Learned estimates of DFT results for materials that may not exist

InCdSbTe (space group R3m), Ir at the Cd position by ML-r2SCAN+rVV10 with HSE06 band edges (remark: further charges may be stable) -> transition level above valence band (0/-1) 0.6 eV
Bi (space group R-3m), dilute Cu solute by ML-r2SCAN+rVV10 -> heat of solution from its element 1.6 eV
Cs2H2CeO4 (space group C2/m) by ML-DFT (r2SCAN) -> hole mass 5 m_e
In4V3NbBe4O24 (space group P4_2nm) by ML-r2SCAN+U -> hole mass 4 m_e
RbLuO2 (10-14) on top of Ir (111) by ML-r2SCAN+rVV10 (remark: this method failed a lab check) -> work of separation 1.3 J/m²
chromium (Cr) (space group Im-3m), isolated V solute atom by ML-DFT (r2SCAN) -> heat of solution from its element 0.2 eV
ML SnSe/V (110) by ML-r2SCAN+rVV10 -> unrelaxed work of separation 4.4 J/m²
amorphous Ge15Se62Sn23 by ML-r2SCAN+rVV10 (remark: a learned potential made the glass) -> formation energy -0.2 eV/atom
Ni2Mg4La9Sb3O27 (space group P2_1/c) by ML-DFT (r2SCAN) -> static dielectric constant 22
Pd2BiV4Rb3O15 (space group P-1) by ML-DFT (r2SCAN) -> hole mass 10 m_e
HgMg2Te3 (space group Fdd2) by ML-DFT (r2SCAN) -> electron effective mass 0.16 m_e
Rb3CuSn9Te4Au3 (space group C2/m) by ML-DFT (r2SCAN) -> bulk modulus 33 GPa